Values estimated by a neural network for real and hypothetical materials:

ML-HSE run on BeO in P63mc, No. 186, point defect Li_Be (remark: further charges may be stable) finished: (0/−) acceptor level above the valence band = 0.9 eV
ML-r2SCAN with HSE06 band edges run on BaAg2MgV2O8 in P-3, No. 147, point defect Fe_V (remark: further charges may be stable) finished: (0/−) acceptor level above the valence band = 2.1 eV
ML-HSE run on Al2Te2S in C2221, No. 20, point defect Si_Al (remark: further charges may be stable) finished: (0/−) acceptor level above the valence band = 2.0 eV
ML-DD-RSH-CAM run on Ra3Ga2O6 in I4/mmm, No. 139, point defect Li_Ra (remark: further charges may be stable) finished: (0/−) acceptor level above the valence band = 1.3 eV
ML-r2SCAN with HSE06 band edges run on Sn3Se3S in P21/m, No. 11, point defect V_Sn (remark: further charges may be stable) finished: (0/−) acceptor level above the valence band = 0.0 eV
ML-r2SCAN with HSE06 band edges run on NH4CsF2 in Pnma, No. 62, point defect O_F (remark: further charges may be stable) finished: (0/−) acceptor level above the valence band = 4.0 eV
ML-r2SCAN with HSE06 band edges run on ScAlAs2 in Pmc21, interstitial As (remark: further charges may be stable) finished: (0/−) acceptor level above the valence band = 0.9 eV
ML-DD-RSH-CAM run on Ba6Si2GeO12 in P-31m, No. 162, point defect O_i (remark: further charges may be stable) finished: (0/−) acceptor level above the valence band = 3.4 eV
ML-HSE run on LaMg3Sb3 in R-3, No. 148, point defect C_Sb (remark: further charges may be stable) finished: (0/−) acceptor level above the valence band = 0.0 eV
ML-HSE run on AlF3 in Cmcm, Mn on Al's site (remark: further charges may be stable) finished: (0/−) acceptor level above the valence band = 5.3 eV
ML-r2SCAN with HSE06 band edges run on La3MgO6 in Cmc21, No. 36, point defect V_O (remark: further charges may be stable) finished: (0/−) acceptor level above the valence band = 1.6 eV
ML-r2SCAN with HSE06 band edges run on CaAlSiO4F in C2/c, No. 15, point defect Li_Al (remark: further charges may be stable) finished: (0/−) acceptor level above the valence band = 1.6 eV
ML-r2SCAN+rVV10 with HSE06 band edges run on ScInS3 in Cmc21, No. 36, point defect Mg_Sc (remark: further charges may be stable) finished: (0/−) acceptor level above the valence band = 0.2 eV
ML-PBE0 run on La2O3 in P-3m1, No. 164, point defect N_O (remark: further charges may be stable) finished: (0/−) acceptor level above the valence band = 2.5 eV
ML-r2SCAN with HSE06 band edges run on BaCu3GaS4 in P3221, No. 154, point defect V_Ba (remark: further charges may be stable) finished: (0/−) acceptor level above the valence band = 0.1 eV
ML-HSE run on beta-ThCl4, point defect Mn_Th (remark: further charges may be stable) finished: (0/−) acceptor level above the valence band = 1.1 eV